Approximate values from a learned model for known or invented materials:

ML-DFT-r2SCAN gives Y2O2(SO4) (space group C2/c) a r2SCAN gap without the coupling of 5.91 eV. ML-DFT-r2SCAN predicts that N<sub>13</sub>H<sub>12</sub>CrO<sub>5</sub> (space group P-1) has a r2SCAN gap without the coupling of 2.21 eV. ML-DFT-r2SCAN predicts that LiSrBiMoO6 (space group P21/m) has a r2SCAN gap without the coupling of 3.21 eV. ML-DFT-r2SCAN predicts that Ba<sub>3</sub>Al<sub>6</sub>Te<sub>2</sub>SeO<sub>18</sub> (space group P-1) has a r2SCAN gap without the coupling of 3.71 eV. ML-DFT-r2SCAN predicts that KPbPS<sub>4</sub> (space group P2<sub>1</sub>/m) has a r2SCAN gap without the coupling of 2.51 eV. ML-DFT-r2SCAN gives DyScCl6 (space group C2, No. 5) (remark: 4f levels left out) a r2SCAN gap without the coupling of 4.25 eV. ML-DFT-r2SCAN predicts that Sr2Li9AuS5F4 (space group R-3m) has a r2SCAN gap without the coupling of 2.28 eV. ML-DFT-r2SCAN gives RaTiN2 (space group P21/c, No. 14) a r2SCAN gap without the coupling of 1.99 eV. ML-DFT-r2SCAN gives C<sub>12</sub>N<sub>2</sub>Br<sub>2</sub>F<sub>8</sub> (space group P2<sub>1</sub>/c) a r2SCAN gap without the coupling of 1.91 eV. ML-DFT-r2SCAN predicts that Mn<sub>10</sub>B<sub>2</sub>H<sub>4</sub>Se<sub>2</sub>S<sub>3</sub>O<sub>2</sub> (space group P2<sub>1</sub>/c) has a r2SCAN gap without the coupling of 1.15 eV. ML-DFT-r2SCAN predicts that ascharite (Mg<sub>2</sub>[B<sub>2</sub>O<sub>4</sub>(OH)](OH)) has a r2SCAN gap without the coupling of 6.13 eV. ML-DFT-r2SCAN gives ULa$_2$Ba$_3$P$_6$ (space group C2/m, #12) a r2SCAN gap without the coupling of 0.81 eV. ML-DFT-r2SCAN gives C<sub>6</sub>F<sub>16</sub>CdI<sub>2</sub>P<sub>2</sub> (space group P-1) a r2SCAN gap without the coupling of 3.09 eV. ML-DFT-r2SCAN gives ScTaPt2Ge2 (space group Pmn21) a r2SCAN gap without the coupling of 0.78 eV. ML-DFT-r2SCAN gives LaAl<sub>3</sub>NiO<sub>8</sub> (space group P6<sub>3</sub>mc) a r2SCAN gap without the coupling of 1.64 eV. ML-DFT-r2SCAN predicts that Si<sub>12</sub>H<sub>10</sub>O<sub>2</sub> (space group P-1) has a r2SCAN gap without the coupling of 2.10 eV.